None of the values below was calculated or measured; each is a machine-learned estimate of what the named method would yield. Some random noise has been added.

The ML-predicted HSE06 prediction for the association energy (neutral pair from neutral constituents, positive = bound) of a complex of substitutional Fe on the Al site and substitutional Ge on the La site in rhombohedral LaAlO3 (R-3c) is 0.4 eV.
The value we adopt for the ML-predicted HSE06 pair binding energy for neutral pair from neutral constituents (energy cost of separating the pair) of Nb on Sn's site next to interstitial Au in rutile SnO2 (P42/mnm) is 1.1 eV.
The ML-predicted HSE06 data give the association energy (energy cost of separating the pair) for neutral defects for the H–Au complex (H_i–Au_i) in B4 zinc oxide as about 1.8 eV.
For a complex of an aluminum interstitial defect and a vanadium interstitial defect in zinc-blende gallium arsenide (F-43m), we find the ML-predicted HSE06 binding energy (positive if they attract) (between neutral defects) to be 1.1 eV.
Using ML-predicted HSE06, we find that the binding energy (positive if they attract) (between neutral defects) for S on O's site next to Ti on Cu's site in Cu2O (Pn-3m) is about 0.4 eV.
Within the ML-predicted HSE06 approximation, the binding energy (positive if they attract) (between neutral defects) for a Ni–W defect pair (Ni_B–W_B) in h-BN (P6₃/mmc) takes the value 1.6 eV.
